Cs2Li2SnO4 in C2/m | ML-r²SCAN shifted to the HSE06 gap | direct optical absorption onset E_onset at 10 μm⁻¹ 5.34 eV
Si2CuBrCl6 in P-62m | ML-r²SCAN+rVV10 shifted to the HSE06 gap | direct optical absorption onset E_onset at 10 μm⁻¹ 5.45 eV
KNaGa2Sb8 in Pmn21 | ML-r²SCAN+rVV10 shifted to the HSE06 gap | direct optical absorption onset E_onset at 10 μm⁻¹ 1.69 eV
KIrCdH6 in Pc | ML-r²SCAN shifted to the HSE06 gap | direct optical absorption onset E_onset at 10 μm⁻¹ 4.92 eV
Ce2Cu2PtBr4Cl10 in P-1 | ML-r²SCAN+rVV10 shifted to the HSE06 gap | direct optical absorption onset E_onset at 10 μm⁻¹ 1.71 eV
Cs3Y3HfS8 in R-3m | ML-r²SCAN+rVV10 shifted to the HSE06 gap | direct optical absorption onset E_onset at 10 μm⁻¹ 3.74 eV
LiTlTcCl6 in P-31c | ML-r²SCAN+rVV10 shifted to the HSE06 gap | direct optical absorption onset E_onset at 10 μm⁻¹ 2.89 eV
La3VO7 in C2221 | ML-r²SCAN shifted to the HSE06 gap | direct optical absorption onset E_onset at 10 μm⁻¹ 3.59 eV
CsLa(NH2)4 in C2/c | ML-r²SCAN shifted to the HSE06 gap | direct optical absorption onset E_onset at 10 μm⁻¹ 5.37 eV
K6Ba5PoBi2SeO3 in P-1 | ML-r²SCAN shifted to the HSE06 gap + SOC | direct optical absorption onset E_onset at 10 μm⁻¹ 1.97 eV
Sr4CuO5 in R-3m | ML-r²SCAN shifted to the HSE06 gap | direct optical absorption onset E_onset at 10 μm⁻¹ 3.09 eV
Sr3CaCe2Cd2S10 in I4/mmm | ML-r²SCAN shifted to the HSE06 gap | direct optical absorption onset E_onset at 10 μm⁻¹ 2.50 eV